Approximate values from a learned model for real and hypothetical materials

formula, space group, method, remark, top zone-centre optical mode [cm⁻¹]
ordered Ba0.8Ca0.2F2, I4/m, ML-DFT-r2SCAN, without LO-TO splitting, 327
Li9Tl3Ga6Se2O20, P3m1, ML-DFT-HSE06, without LO-TO splitting, 854
Ba2As6S15(TeS3)2, C2/m, ML-DFT-r2SCAN, without LO-TO splitting, 470
In2TiS5, P-1, ML-r2SCAN+rVV10, without LO-TO splitting, 392
AgIrS2, R-3m, ML-DFT-HSE06, without LO-TO splitting, 436
V2Ga3Tc4Mo3O18, R3, ML-DFT-r2SCAN, without LO-TO splitting, 708
LaSc7O12, C2/c, ML-DFT-HSE06, without LO-TO splitting, 695
Bi2Cu2O2TeS, P4mm, ML-DFT-r2SCAN, without LO-TO splitting, 414